Machine-learning estimates, not calculations

hexagonal GaN, antimony atom occupying a gallium site paired with an extra, interstitial beryllium atom by surrogate HSE06 (remark: shallow levels aren't counted) => ε(+2/+1) − E_V 3.06 eV
zinc-blende GaP [F-43m], Cd on Ga's site next to F on P's site by ML-estimated HSE06 (remark: shallow levels aren't counted) => transition level above valence band (0/-1) 1.49 eV
silicon, Cl_i interstitial paired with a Mn interstitial by ML-predicted HSE06 (remark: shallow levels aren't counted) => (+2/+1) level measured from the valence band maximum 0.51 eV
β-Si3N4, complex of an empty Si lattice site and Cd occupying one Si site at nearest-neighbour separation by ML-estimated HSE06 (remark: shallow levels aren't counted) => transition level for -4/-5 relative to the VBM 3.66 eV